Surrogate-model predictions

Within ML-estimated HSE06, a H interstitial defect next to a vanadium interstitial defect in monoclinic HfO2 is found to have an association energy (neutral defects, energy cost of separating the pair) of 2.4 eV.